Machine-learning estimates, not calculations

[estimated r2SCAN+rVV10] trigonal CaMg2As2 (0001) covered by cubic Si (110): work of separation = 1.1 J/m²